Ca4W2O9 (C2/c) was studied in ML-r2SCAN+U (remark: without LO-TO splitting), where its highest optical phonon frequency at Γ equals 820 cm⁻¹. Within ML-r²SCAN, a dilute Mn solute in V (Fm-3m) is found to have a heat of solution with respect to the pure elemental solute of -0.33 eV. Within ML-r2SCAN+rVV10, Cu3Au (111) on B-terminated ScB2 (11−21) (remark: this method failed a lab check) is found to have a work of interfacial separation per unit area of 3.27 J/m². Fe2SiO4 (Fd-3m) (calculated at 300 K) was studied in ML-r2SCAN+U, where its κ_lat without phonon-isotope scattering equals 11.9 W/m·K. Within ML-HSE06 on a learned potential's paths, Ni diffusion via vacancies in NiCuO2 (P4/mmm) (ion charge: 2, path: the easiest) is found to have a barrier height for migration of 1.35 eV. Within ML-r2SCAN with HSE06 band edges, Pb at the Bi position (Pb_Bi) in BiVO4 (I4_1/a) (at the allowed chemical potentials that minimize its formation energy) (remark: further charges may be stable) is found to have a formation energy (E_F = E_g/2) of 0.40 eV. monolayer antimonene on Pb(111) was studied in ML-r2SCAN+rVV10 with HSE06 band edges (remark: this method failed a lab check), where its Schottky barrier to the conduction band equals 0.64 eV. Within ML-r2SCAN+rVV10, the MnPt (110)/SrS (100) interface (remark: this method failed a lab check) is found to have an interface separation energy of 1.17 J/m². non-crystalline Si0.52Zr0.3Mg0.18O1.82 was studied in ML-r2SCAN+rVV10 (remark: a learned potential made the glass), where its formation energy equals -3.17 eV per atom. Within ML-HSE06, Ba2AgAlO4 (P4/mmm) is found to have a predicted band gap of 2.83 eV. BaCaAsCl (R3m) was studied in ML-r2SCAN+rVV10, where its heat of formation equals -1.97 eV per atom. Within ML-r²SCAN, Ag10Ge3S11 (P-1) is found to have an electronic contribution to the dielectric constant from r2SCAN of 7.30. BaIrZn3 (P4/nmm) was studied in ML-r²SCAN, where its B_0 equals 63 GPa. Y at the Al position (Y_Al) in ZnAlAsSe (R3m) was studied in an ML model of the study of a defect (r2SCAN, against HSE06's band edges) (remark: further charges may be stable), where its formation energy of the defect with the Fermi level at mid-gap, under growth conditions that favour it equals 2.00 eV. ordered ZnTe0.5Se0.5 (P-4m2) was studied in ML-r²SCAN (remark: without LO-TO splitting), where its highest optical phonon frequency at Γ equals 201 cm⁻¹. Within ML-r2SCAN+rVV10, monolayer SnS2 in contact with VN (100) is found to have an unrelaxed work of adhesion of 0.86 J/m².